Approximate values from a learned model (not calculations):

When the (21-30) surface plane of Sc2BiAs [P6_3/mmc] is calculated with an ML model of the study of adsorption in HSE06 (starting from r²SCAN's structures), the adsorption energy of O by HSE06 is -1.3 eV. When the (001) surface plane of CuRhSe2 [P2_1/m] is calculated with an ML model of the study of adsorption in HSE06+D4 (starting from r²SCAN+rVV10's structures), the adsorption energy of CO by HSE06+D4 is -1.2 eV.